Neural-network predictions (not simulated directly)

Tl₂FeF₆ [P-3m1] was studied in ML-r2SCAN shifted to the HSE06 gap, where its long-wavelength index of refraction equals 1.84.

Within ML-r2SCAN shifted to the HSE06 gap, LaYO₃ [P2₁/m] is found to have a long-wavelength index of refraction of 1.88.

HgGeAsAt₄Au [Cm] was studied in ML-r2SCAN+rVV10 shifted to the HSE06 gap, where its long-wavelength index of refraction equals 3.35.

La₂O₃ [Ia-3] was studied in ML-r2SCAN shifted to the HSE06 gap, where its long-wavelength index of refraction equals 1.95.

Within ML-r2SCAN+rVV10 shifted to the HSE06 gap, Fr₄Na₂GdYCl₁₂ [Fm-3m] is found to have a long-wavelength index of refraction of 1.66.

Ba3CaPb2O6 [P-3m1] was studied in ML-r2SCAN shifted to the HSE06 gap, where its long-wavelength index of refraction equals 2.10.

Within ML-r2SCAN+rVV10 shifted to the HSE06 gap, Cs₂LiGdBr₆ [I4mm] is found to have a long-wavelength index of refraction of 1.73.

Tl₂LaPuSe₄ [P2/m] was studied in ML-r2SCAN+rVV10 shifted to the HSE06 gap, where its long-wavelength index of refraction equals 2.59.

NaVF₆ [R-3m] was studied in ML-r2SCAN shifted to the HSE06 gap, where its long-wavelength index of refraction equals 1.62.

Rb₃Ca₂CuP₂ [P6₃/mmc] was studied in ML-r2SCAN+rVV10 shifted to the HSE06 gap, where its long-wavelength index of refraction equals 2.56.

Within ML-r2SCAN shifted to the HSE06 gap, BaCu2O3 [R3m] is found to have a long-wavelength index of refraction of 2.20.

Cs2KUCl6 [C2/m] was studied in ML-r2SCAN+U shifted to the HSE06 gap, where its long-wavelength index of refraction equals 1.63.